Machine-learning estimates, not calculations

ZnO, substitutional arsenic on the oxygen site adjacent to substitutional nitrogen on the oxygen site by ML-predicted DFT-HSE06 → complex binding energy for (As_O-N_O)⁺ from As_O⁺ + N_O⁰ (energy released on pairing) 1.34 eV
zincblende ZnS (space group F-43m), substitutional bromine on the sulfur site adjacent to interstitial nitrogen by surrogate DFT-HSE06 → complex binding energy for (Br_S-N_i)⁰ from Br_S⁺ + N_i⁻ (energy released on pairing) 0.82 eV
zinc-blende GaP (space group F-43m), Hf on Ga's site next to interstitial H by ML-estimated DFT-HSE06 → complex binding energy for neutral defects (energy released on pairing) 2.25 eV
GaN, interstitial hydrogen adjacent to interstitial oxygen by ML-estimated DFT-HSE06 → complex binding energy for (H_i-O_i)⁺ from H_i⁺ + O_i⁰ (energy released on pairing) 0.94 eV
GaAs, substitutional bromine on the arsenic site adjacent to substitutional oxygen on the arsenic site by surrogate DFT-HSE06 → complex binding energy for (Br_As-O_As)⁻ from Br_As⁰ + O_As⁻ (energy released on pairing) 0.64 eV
4H-SiC, substitutional calcium on the carbon site adjacent to a missing silicon atom by ML-estimated DFT-HSE06 → complex binding energy for (Ca_C-V_Si)⁻ from Ca_C⁰ + V_Si⁻ (energy released on pairing) 5.2 eV
monoclinic HfO2 (space group P21/c), Cu on Hf's site next to Lu on Hf's site by ML-predicted DFT-HSE06 → complex binding energy for neutral defects (energy released on pairing) 1.02 eV
HfSiO4 (space group I41/amd), substitutional lanthanum on the hafnium site adjacent to substitutional niobium on the silicon site by estimated DFT-HSE06 → complex binding energy for (La_Hf-Nb_Si)⁻ from La_Hf⁻ + Nb_Si⁰ (energy released on pairing) 0.21 eV
Si, native silicon interstitial adjacent to interstitial vanadium by surrogate DFT-HSE06 → complex binding energy for neutral defects (energy released on pairing) 2.46 eV
rutile TiO2 (space group P42/mnm), substitutional tungsten on the titanium site adjacent to a missing titanium atom by estimated DFT-HSE06 → complex binding energy for Fermi energy at mid-gap (energy released on pairing) 0.75 eV
CuAu-I ordered InGaAs2 (space group P-4m2), Cu on Ga's site next to a vacancy of In, an ordered alloy by estimated DFT-HSE06 → complex binding energy for (Cu_Ga-V_In)⁰ from Cu_Ga⁰ + V_In⁰ (energy released on pairing) 0.81 eV
beta-Ga2O3 (space group C2/m), substitutional chlorine on the oxygen site adjacent to substitutional molybdenum on the gallium site by ML-estimated DFT-HSE06 → complex binding energy for (Cl_O-Mo_Ga)²⁺ from Cl_O⁺ + Mo_Ga⁺ (energy released on pairing) -0.56 eV
tetragonal SnO, substitutional germanium on the tin site adjacent to interstitial cobalt by ML-DFT-HSE06 → complex binding energy for (Ge_Sn-Co_i)⁺ from Ge_Sn⁰ + Co_i⁺ (energy released on pairing) 0.11 eV
AlN, substitutional iron on the aluminum site adjacent to substitutional titanium on the aluminum site by ML-DFT-HSE06 → complex binding energy for neutral defects (energy released on pairing) 1.01 eV
bixbyite In2O3 (space group Ia-3), substitutional zirconium on the indium site adjacent to interstitial lithium by ML-DFT-HSE06 → complex binding energy for neutral defects (energy released on pairing) -0.35 eV
hexagonal La2O3 (space group P-3m1), Li on La's site next to interstitial Mn by ML-DFT-HSE06 → complex binding energy for Fermi energy at the conduction band edge (energy released on pairing) 0.27 eV
alpha-Al2O3, substitutional lithium on the aluminum site adjacent to a native oxygen interstitial by ML-DFT-HSE06 → complex binding energy for (Li_Al-O_i)⁻ from Li_Al⁻ + O_i⁰ (energy released on pairing) 1.61 eV
cubic Y2O3 (space group Ia-3), substitutional beryllium on the yttrium site adjacent to interstitial nickel by ML-DFT-HSE06 → complex binding energy for Fermi energy at mid-gap (energy released on pairing) 1.44 eV
ZnSe, substitutional lutetium on the zinc site adjacent to a native selenium interstitial by ML-DFT-HSE06 → complex binding energy for neutral defects (energy released on pairing) 0.34 eV
C (space group Fd-3m), hydrogen at a substitutional site adjacent to interstitial cobalt by estimated DFT-HSE06 → complex binding energy for (H_C-Co_i)⁰ from H_C⁻ + Co_i⁺ (energy released on pairing) 3.15 eV
beta-Si3N4 (space group P63/m), substitutional carbon on the nitrogen site adjacent to substitutional cadmium on the silicon site by ML-DFT-HSE06 → complex binding energy for neutral defects (energy released on pairing) 2.17 eV
MgO, interstitial chromium adjacent to interstitial nickel by surrogate DFT-HSE06 → complex binding energy for (Cr_i-Ni_i)⁴⁺ from Cr_i²⁺ + Ni_i²⁺ (energy released on pairing) -1.25 eV
antiferrodistortive SrTiO3, substitutional phosphorus on the strontium site adjacent to substitutional silicon on the strontium site by estimated DFT-HSE06 → complex binding energy for Fermi level at the host's own trapped hole's level (energy released on pairing) 0.59 eV
InP, substitutional arsenic on the indium site adjacent to substitutional nitrogen on the phosphorus site by surrogate DFT-HSE06 → complex binding energy for neutral defects (energy released on pairing) 0.62 eV